1. amorphous Hf72Zr16Ni12 oxide: ML-r2SCAN+rVV10 (remark: a learned potential made the glass) density (d) 8.6 g/cm³
2. orthorhombic KAs(001)/cubic antiperovskite Na$_3$OCl(110) interface: ML-r2SCAN+rVV10 with HSE06 band edges E$_v$(KAs) - E$_v$(Na$_3$OCl) 2.1 eV